Crystal	Symmetry	System	Method	Remark	Result
Zr-Y compound ZrY	Pm$\bar{3}$m, No. 221	(100) face	ML-GGA-PBEsol	-	surface energy per unit area 1.22 J m-2
Sc-Mn-Cu-Pd compound Sc$_{6}$MnCu$_{7}$Pd$_{10}$	Amm2, No. 38	-	ML-r²SCAN	-	compression modulus 137 GPa
C$_{17}$H$_{14}$ClNO$_{2}$	P$\bar{1}$, No. 2	-	ML-r²SCAN+rVV10	-	elastic shear modulus 5.2 GPa
amorphous Ge32As30In28Sn10 oxide	-	-	ML-r²SCAN	a learned potential made the glass	ε$_{s}$ 10.5
interface of Zn$_{0.75}$Mg$_{0.25}$S$_{0.0625}$Te$_{0.9375}$ with AlSb grown on GaSb(110)	-	-	ML-HSE06 + SOC	this method failed a lab check	E$_{c}$(AlSb) - E$_{c}$(Zn$_{0.75}$Mg$_{0.25}$S$_{0.0625}$Te$_{0.9375}$) 0.04 eV
In$_{2}$O$_{2}$(CO$_{3}$)	Pbam, No. 55	(101) face	ML-r²SCAN	-	surface energy per unit area 0.82 J m-2
Mo-Rh compound MoRh$_{3}$	P$\bar{6}$m2, No. 187	(0001) face	an ML model of the study of adsorption in HSE06 (starting from r²SCAN+rVV10's structures)	-	HSE06 adsorption energy of CO -2.02 eV
TiO$_{2}$(001) (anatase type) with a Na(110) overlayer	-	-	ML-r²SCAN+rVV10	this method failed a lab check	ideal work of separation (W$_{sep}$) 1.29 J m-2